Surrogate-model predictions

SrO (001)–TiN (001) interface / surrogate r2SCAN+rVV10 (remark: this method failed a lab check: a work of adhesion's change between two substrates) / work of separation 0.8 J/m²
BiCuS$_{2}$ (001) with a BaH$_{2}$ (100) overlayer / surrogate r2SCAN+rVV10 / work of separation 0.9 J/m²
I-42d ZnGeP2(110) on Fm-3m Na2O(110) / surrogate r2SCAN+rVV10 / work of separation 1.5 J/m²
WSi$_{2}$ (001) with a NdZn (110) overlayer / surrogate r2SCAN+rVV10 / work of separation 2.9 J/m²
Rb$_{2}$CaH$_{4}$ (001) with an YSi (111) overlayer / surrogate r2SCAN+rVV10 (remark: this method failed a lab check: work of separation) / work of separation 0.5 J/m²
CaTiO$_{3}$ (100)–Pd (111) interface / surrogate r2SCAN+rVV10 (remark: this method failed a lab check: a work of adhesion's change between two substrates) / work of separation 1.1 J/m²
ZnSiO$_{3}$ (100) with a VIr$_{3}$ (111) overlayer / surrogate r2SCAN+rVV10 (remark: this method failed a lab check: work of separation) / work of separation 1.7 J/m²
Ta$_{2}$AlC (0001) with a TaB$_{2}$ (10$\bar{1}$1) overlayer / surrogate r2SCAN+rVV10 / work of separation 4.9 J/m²
Pm-3m LaCd(110) on Fm-3m Pd(110) / surrogate r2SCAN+rVV10 / work of separation 4.3 J/m²
Pm-3n V3Si(100) on I41/a ZrGeO4(001) / surrogate r2SCAN+rVV10 (remark: this method failed a lab check: work of separation) / work of separation 2.6 J/m²
Pm-3m TmMg(100) on I4/m Zr5Te4(110) / surrogate r2SCAN+rVV10 / work of separation 1.7 J/m²
Pm-3m BaMoO3(100) on F-43m HfPdSn(100) / surrogate r2SCAN+rVV10 (remark: this method failed a lab check: work of separation) / work of separation 1.8 J/m²
TaB (001) with a K (110) overlayer / surrogate r2SCAN+rVV10 / work of separation 1 J/m²
KCl (001)–Cu (111) interface / surrogate r2SCAN+rVV10 (remark: this method failed a lab check: a work of adhesion's change between two substrates) / work of separation 0.4 J/m²
Pm-3m YbIn(100) on I4/mmm La2O2Te(102) / surrogate r2SCAN+rVV10 (remark: this method failed a lab check: work of separation) / work of separation 1 J/m²
NbSi$_{2}$ (11$\bar{2}$1)–Be (0001) interface / surrogate r2SCAN+rVV10 (remark: this method has passed no lab check, and failed one on pairs that react) / work of separation 2.9 J/m²
Pm-3m HoTl(110) on R-3m GeSb2Te4(0001) / surrogate r2SCAN+rVV10 (remark: this method failed a lab check: work of separation) / work of separation 1.2 J/m²
F-43m AlAs(111)A on Fm-3m SrF2(111) / surrogate r2SCAN+rVV10 / work of separation 1.1 J/m²
CaCl$_{2}$ (100) with a HgCdO$_{2}$ (11$\bar{1}$) overlayer / surrogate r2SCAN+rVV10 / work of separation 0.8 J/m²
Mo$_{2}$C (010) with a Ti$_{8}$Se$_{3}$ (20$\bar{1}$) overlayer / surrogate r2SCAN+rVV10 / work of separation 5.2 J/m²
TaO$_{2}$ (110) with a VP (10$\bar{1}$0) overlayer / surrogate r2SCAN+rVV10 / work of separation 1.4 J/m²
Fm-3m RbI(100) on P4/mmm K2PdCl4(001) / surrogate r2SCAN+rVV10 / work of separation 0.3 J/m²
W$_{2}$B (101)–Li (110) interface / surrogate r2SCAN+rVV10 (remark: this method has passed no lab check, and failed one on pairs that react) / work of separation 2.6 J/m²
Sc$_{2}$O$_{2}$S (0001) with a PtTe (0001) overlayer / surrogate r2SCAN+rVV10 (remark: this method failed a lab check: work of separation) / work of separation 0.3 J/m²